Machine-learning estimates, not calculations

surrogate r2SCAN+rVV10 predicts that I4/m Ti5Te4(100) on P-4m2 AlInAs2(100) [zincblende (110)] (remark: this method failed a lab check: work of separation) has a work of separation W_sep of 0.37 J/m2.